{"formula": "Mg12Zn3InSe16", "sg": "R3m", "xc": "ML-r2SCAN+rVV10", "hole mass [m_e]": 2.09}
{"formula": "Rh₂SrAl (1 1 0)", "sg": "Fm3̄m", "xc": "ML-RPBE", "adsorption energy of O by RPBE [eV]": -0.69}
{"formula": "CaMg₁₀Zn₁₂In (1 1 2)", "sg": "I4/mmm", "xc": "an ML model of the study of adsorption in HSE06 (starting from r2SCAN's structures)", "adsorption energy of OH by HSE06 [eV]": -1.38}
{"formula": "CrSO₄", "sg": "Cmcm", "xc": "ML-r²SCAN", "bulk modulus [GPa]": 75}
{"formula": "interface between Sc₅Si₃ and InGaAs₂ (001)", "xc": "ML-r²SCAN", "interface energy [J/m²]": -0.62}
{"formula": "Tl2AsOF5", "sg": "I4mm", "xc": "ML-r2SCAN+rVV10", "hole mass [m_e]": 1.44}
{"formula": "Cu₃PSe₂S₂", "sg": "Fmm2", "case": "P_Cu, in the growth limit that most favours this defect", "xc": "ML-r2SCAN with HSE06 band edges", "remark": "further charges may be stable", "formation energy with Fermi level in mid gap [eV]": 2.51}
{"formula": "Al₆N (0001)", "sg": "P3̄1m", "xc": "ML-r²SCAN", "surface energy [J/m²]": 0.75}
{"formula": "Fe6Co4Te5Se15", "sg": "P6/mmm", "xc": "ML-r²SCAN", "shear modulus [GPa]": 24.5}
{"formula": "WSSe monolayer (S side down) on an Ag (100) electrode", "xc": "ML-r2SCAN+rVV10 with HSE06 band edges", "remark": "this method failed a lab check", "electron barrier [eV]": 0.39}
{"formula": "GaN–a-Y₀.₈Ho₀.₂O₁.₅ interface", "xc": "ML-r2SCAN with hybrid band edges", "remark": "a learned potential made the glass; this method failed a lab check; 4f levels left out", "electron barrier [eV]": 1.32}
{"formula": "In₀.₅Al₀.₃₇₅Ga₀.₁₂₅As/In₀.₃₁₂₅Ga₀.₆₈₇₅As interface, strained to In₀.₄₈₂Al₀.₅₁₈As (001)", "xc": "ML-HSE06+SOC", "remark": "this method failed a lab check", "electron barrier from the first layer into the second [eV]": -0.33}